Machine-learning estimates, not calculations

| formula | functional | remark | result |
|---|---|---|---|
| SnTe (110) deposited on YScO₃ (100) | ML-estimated r2SCAN+rVV10 | - | work of interfacial separation 0.66 J m⁻² |
| Ru (101̄1) deposited on Bi (011̄2) | ML-estimated r2SCAN+rVV10 | - | work of interfacial separation 2.89 J m⁻² |
| Fd-3m YNi2(111) on R-3 MnTiO3(0001) | ML-estimated r2SCAN+rVV10 | this method failed a lab check: work of separation | work of interfacial separation 3 J m⁻² |
| MgAu (110) deposited on Sb₂S₃ (100) | ML-estimated r2SCAN+rVV10 | this method failed a lab check: work of separation | work of interfacial separation 0.68 J m⁻² |
| Ti₂AlC (0001) deposited on LaMg₃ (111) | ML-estimated r2SCAN+rVV10 | - | work of interfacial separation 2.52 J m⁻² |
| Nb₂C (100) deposited on ZrIr₃ (100) | ML-estimated r2SCAN+rVV10 | - | work of interfacial separation 4.64 J m⁻² |
| Yb (111) deposited on ZnO (0001)A | ML-estimated r2SCAN+rVV10 | this method failed a lab check: work of separation | work of interfacial separation 3.31 J m⁻² |
| Pd (111) deposited on RuGe (110) | ML-estimated r2SCAN+rVV10 | this method failed a lab check: work of separation | work of interfacial separation 3.5 J m⁻² |
| P63/mmc Ru(10-11) on R-3 BaSnF6(11-20) | ML-estimated r2SCAN+rVV10 | this method failed a lab check: work of separation | work of interfacial separation 0.52 J m⁻² |
| As (0001) deposited on CdTe (100) | ML-estimated r2SCAN+rVV10 | this method failed a lab check: work of separation | work of interfacial separation 0.31 J m⁻² |
| Al3Sc(111) on Mo-ended MoB2(0001) (rhombohedral MoB2 structure) | ML-estimated r2SCAN+rVV10 | this method has passed no lab check, and failed one on pairs that react | work of separation (WoS) 3.92 J m⁻² |
| ZrRh₃ (110) deposited on Bi (011̄2) | ML-estimated r2SCAN+rVV10 | - | work of interfacial separation 2.96 J m⁻² |
| TaRu (111) deposited on Sr₄P₂O (101) | ML-estimated r2SCAN+rVV10 | this method failed a lab check: work of separation | work of interfacial separation 1.92 J m⁻² |
| fcc Co (100) deposited on triclinic HfZrO₄ (001) [baddeleyite (001)] | ML-estimated r2SCAN+rVV10 | this method failed a lab check: work of separation | work of interfacial separation 1.65 J m⁻² |
| SiSe₂ (110) deposited on RbF (100) | ML-estimated r2SCAN+rVV10 | - | work of interfacial separation 0.16 J m⁻² |